Estimated by a model fitted to DFT

{"compound": "Hf0.5Zr0.5O2 in hafnia's polar orthorhombic form, with Hf and Zr in alternate (001) planes", "system": "Y on the Zr site paired with a Mn_i interstitial", "method": "surrogate HSE06", "complex binding energy with E_F at mid-gap [eV]": 0.54}
{"compound": "tungstenite (WS2)", "space_group": "P63/mmc", "system": "single Be atom replacing W paired with the Nb-on-W substitution at nearest-neighbour distance", "method": "ML-estimated HSE06", "binding energy (attraction positive) for Be_W(0) + Nb_W(-1) + h⁺ → Be_W–Nb_W(0) [eV]": 0.36}
{"compound": "α-quartz SiO2", "system": "complex of a V_Si vacancy and interstitial iron", "method": "ML-estimated HSE06", "equilibrium binding energy at mid-gap [eV]": 5.15}
{"compound": "β-Si3N4", "system": "Al on Si's site next to interstitial O", "method": "estimated HSE06", "binding energy in the neutral charge state [eV]": 0.73}
{"compound": "monoclinic HfO2", "space_group": "P21/c", "system": "K interstitial as a nearest neighbour of the Li interstitial", "method": "surrogate HSE06", "complex binding energy for total charge 0 [eV]": 0.62}
{"compound": "zircon (ZrSiO4)", "system": "N on O's site next to Sc on Zr's site", "method": "ML-predicted HSE06", "binding energy at E_F = the valence band's top [eV]": 1.47}
{"compound": "anatase TiO2", "space_group": "I41/amd", "system": "one Cr atom in an interstitial position directly beside the Ta-on-Ti substitution", "method": "estimated HSE06", "binding energy with the Fermi level at the host's own trapped hole's level [eV]": -0.56}
{"compound": "zinc-blende InP", "space_group": "F-43m", "system": "Se at a site normally held by P and F occupying one P site on neighbouring sites", "method": "ML-predicted HSE06", "pair binding energy for a Fermi level at the valence band's top [eV]": -0.42}